# Values estimated by a neural network for real and hypothetical materials

[ML-DFT-r2SCAN] NaScS2 (Pm-3m, No. 221), temperature: 300 K: isotopically pure lattice thermal conductivity = 6 W/(m K)
[ML-DFT-r2SCAN] Ba7Pr3Sm3NbO18 (R-3), at 300 K: isotopically pure lattice thermal conductivity = 1.5 W/(m K)
[ML-DFT-r2SCAN] NaCa2SmRu3O10 (Cm, No. 8), temperature: 300 K: isotopically pure lattice thermal conductivity = 4 W/(m K)
[ML-DFT-r2SCAN] AmSbO4 (P2/c, No. 13), temperature: 300: mean lattice thermal conductivity with one isotope of each element at 300 K by the Boltzmann equation in r2SCAN = 7 W/(m K)